Machine-learning estimates (not first-principles results)

ML-r2SCAN run on VCu2O4(103) (#141) finished: r²SCAN ΔE_ads(H) = -0.92 eV
ML-r2SCAN+rVV10 run on K2MnSnCl6 (P21/c), (112) surface finished: specific surface energy = 0.28 J m⁻²